Rough figures, taken from calculations and perturbed at random

rhombohedral LaAlO3 in R-3c, substitutional calcium on the lanthanum sublattice beside calcium in place of one lanthanum atom
functional: approximate HSE06
+1/0 thermodynamic level (from VBM): -0.11 eV

hexagonal La2O3, Cl_O–V_O complex, q = +3
functional: approximate r2SCAN
remark: The guest and the vacancy have formal charges of one sign, so they may repel, and be kept together only by the definition; In r2SCAN a form with the empty site further from the guest, or the host further rearranged, lies up to 0.2 eV below the lowest compact form
migration enthalpy (within the (0 0 1) plane): 1.35 eV

α-Al2O3, Ca_Al-Ti_Al pair
functional: approximate HSE06
transition level above valence band (+1/0): 0.73 eV

HfO2 in Pca21, Ta replacing a Hf atom beside a Sc atom occupying a Hf site
functional: approximate HSE06
thermodynamic charge transition level (-1/-2) from the valence band: 5.2 eV